Neural-network predictions for possibly hypothetical materials:

We ran ML-r2SCAN+rVV10 with HSE06 band edges on RuAl(110) on MgF2(110) (rutile type) and found that its E_c − E_F at the interface is 2.86 eV.